Compound; Symmetry; Case; Functional; Result
Ca5Ag3(101) surface; I4/mcm; -; ML-RPBE; adsorption energy of C by RPBE 2.8 eV
NbFeSi2(021) surface; Pbam; -; ML-r2SCAN; adsorption energy of F by r2SCAN -1.6 eV
Sc6Rh8Pb3; P4/mmm; (103) surface; an ML model of the study of adsorption in HSE06+D4 (starting from r²SCAN's structures); adsorption energy of H by HSE06+D4 -1.1 eV
Pd7Sn8(110) surface; Pm-3m; -; ML-RPBE; adsorption energy of HCOO by RPBE -0.7 eV
CaTaB4(10-10) surface; P6/mmm; -; an ML model of the study of adsorption in HSE06 (starting from r²SCAN's structures); adsorption energy of O by HSE06 -2.2 eV
TaNiP2(10-14) surface; P63/mmc; -; ML-r2SCAN; adsorption energy of H by r2SCAN -0.7 eV
Ta4Nb3(10-17) surface; R-3m; -; ML-RPBE; adsorption energy of H by RPBE -0.9 eV
Sc2PdSe(100) surface; Cmcm; -; an ML model of the study of adsorption in HSE06 (starting from r²SCAN's structures); adsorption energy of CO by HSE06 -1.4 eV
BaPt2Ga3(023) surface; Cmcm; -; an ML model of the study of adsorption in HSE06+D4 (starting from r²SCAN+rVV10's structures); adsorption energy of CO by HSE06+D4 -1.3 eV
NiRh; Pmmn; (001) surface; ML-RPBE; adsorption energy of H by RPBE -0.4 eV
Zr8Ti4Mn3N15; P42/nnm; (100) surface; ML-RPBE; adsorption energy of CO by RPBE -1.1 eV
C6H8NO3P(001) surface; P21; -; ML-RPBE; adsorption energy of H by RPBE 0.9 eV
Sr3Ce2CoSbS2N3(001) surface; C2/m; -; an ML model of the study of adsorption in HSE06 (starting from r²SCAN+rVV10's structures); adsorption energy of CO by HSE06 -0.9 eV
CuIn3Si2(101) surface; Pbcm; -; an ML model of the study of adsorption in HSE06+D4 (starting from r²SCAN's structures); adsorption energy of S by HSE06+D4 -1.1 eV
YAgSe2(110) surface; P-421m; -; ML-RPBE; adsorption energy of OH by RPBE 0.4 eV
AlTa2Te4; P2/m; (001) surface; ML-r2SCAN; adsorption energy of NH3 by r2SCAN -1.0 eV
Be4SeO7(110) surface; F-43m; -; ML-RPBE; adsorption energy of H by RPBE -0.1 eV
Ti3O5; C2/c; (110) surface; ML-RPBE; adsorption energy of CO by RPBE -0.5 eV
CaY2Sn9(110) surface; P4/mmm; -; ML-r2SCAN; adsorption energy of H by r2SCAN 0.2 eV
ZrMn3Zn9(40-1) surface; C2/m; -; ML-RPBE; adsorption energy of H by RPBE -0.4 eV
SnGe2Si(102) surface; I-42d; -; an ML model of the study of adsorption in HSE06+D4 (starting from r²SCAN's structures); adsorption energy of F by HSE06+D4 -1.2 eV
MnPd(101) surface; P4/mmm; -; ML-RPBE; adsorption energy of S by RPBE -1.4 eV
RbLiHfS3(130) surface; Cmcm; -; an ML model of the study of adsorption in HSE06+D4 (starting from r²SCAN's structures); adsorption energy of CO by HSE06+D4 -0.6 eV
ScPtGa(101) surface; Pnma; -; ML-RPBE; adsorption energy of OH by RPBE -1.4 eV